# A fitted model's guesses for possibly hypothetical materials (not first-principles results)

We ran ML-r²SCAN+rVV10 with HSE06 band edges on NiAl (110) on top of TiO2 (110) (brookite type) and found that its n-type Schottky barrier height is 0.31 eV. When In (101) on top of K2NiF4-type Sr2TiO4 (001) is calculated with ML-r²SCAN+rVV10 with HSE06 band edges, the n-type Schottky barrier height is 0.29 eV. When Sb (0001) on top of orthorhombic perovskite-type LaScO3 (010) is calculated with ML-r²SCAN+rVV10 with HSE06 band edges, the n-type Schottky barrier height is 2.94 eV. We ran ML-r²SCAN+rVV10 with HSE06 band edges on TiAl (101) on top of fluorite-type CeO2 (111) and found that its n-type Schottky barrier height is 0.63 eV. When Bi (0001) on top of pseudobrookite-type Ta3N5 (011) is calculated with ML-r²SCAN+rVV10 with HSE06 band edges, the n-type Schottky barrier height is 0.05 eV. When Rh (001) on top of fluorite-type CdF2 (111) is calculated with ML-r²SCAN+rVV10 with HSE06 band edges, the n-type Schottky barrier height is 0.76 eV. We ran ML-r²SCAN+rVV10 with HSE06 band edges on CuZn (110) on top of Al2O3 (0001) (corundum type) and found that its n-type Schottky barrier height is 5.04 eV. When Rh(001) on Li-ended LiAlO2(101) (γ-LiAlO2 structure) is calculated with ML-r²SCAN+rVV10 with HSE06 band edges, the n-type Schottky barrier height is 2.84 eV. When Cu(111) on CdF2(110) (fluorite structure) is calculated with ML-r²SCAN+rVV10 with HSE06 band edges, the n-type Schottky barrier height is 0.92 eV. When Pb (001) on top of C (110) (diamond type) is calculated with ML-r²SCAN+rVV10 with HSE06 band edges, the n-type Schottky barrier height is 4.09 eV. We ran ML-r²SCAN+rVV10 with HSE06 band edges on Ba (110) on top of Hf-ended orthorhombic perovskite-type SrHfO3 (010) and found that its n-type Schottky barrier height is 0.69 eV. We ran ML-r²SCAN+rVV10 with HSE06 band edges on Cu (001) on top of fluorite-type PbF2 (111) and found that its n-type Schottky barrier height is 2.16 eV. When In (101) on top of rutile-type SnO2 (110) is calculated with ML-r²SCAN+rVV10 with HSE06 band edges, the n-type Schottky barrier height is -0.49 eV. When Pb(001) on Li2CO3(001) (zabuyelite structure) is calculated with ML-r²SCAN+rVV10 with HSE06 band edges, the n-type Schottky barrier height is 3.48 eV. When Fe (110) on top of scheelite-type HfGeO4 (001) is calculated with ML-r²SCAN+rVV10 with HSE06 band edges, the n-type Schottky barrier height is 2.04 eV. When Os (0001) on top of wurtzite-type AlN (10−10) is calculated with ML-r²SCAN+rVV10 with HSE06 band edges, the n-type Schottky barrier height is 3.28 eV. We ran ML-r²SCAN+rVV10 with HSE06 band edges on Sn (100) on top of Ga2O3 (11−20) (corundum type) and found that its n-type Schottky barrier height is 0.38 eV. We ran ML-r²SCAN+rVV10 with HSE06 band edges on Pb (111) on top of rutile-type SnO2 (101) and found that its n-type Schottky barrier height is -0.24 eV. When In (101) on top of β-NaFeO2-type LiGaO2 (100) is calculated with ML-r²SCAN+rVV10 with HSE06 band edges, the n-type Schottky barrier height is 1.55 eV. We ran ML-r²SCAN+rVV10 with HSE06 band edges on Pd (001) on top of spinel-type ZnAl2O4 (001) and found that its n-type Schottky barrier height is 3.05 eV. We ran ML-r²SCAN+rVV10 with HSE06 band edges on W (110) on top of SrO-ended cubic perovskite-type SrTiO3 (001) and found that its n-type Schottky barrier height is 0.05 eV. When Ce (001) on top of zircon-type YVO4 (110) is calculated with ML-r²SCAN+rVV10 with HSE06 band edges, the n-type Schottky barrier height is 0.28 eV. When Ce(111) on CdF2(110) (fluorite structure) is calculated with ML-r²SCAN+rVV10 with HSE06 band edges, the n-type Schottky barrier height is -0.08 eV. We ran ML-r²SCAN+rVV10 with HSE06 band edges on K (110) on top of zircon-type HfSiO4 (101) and found that its n-type Schottky barrier height is 2.32 eV.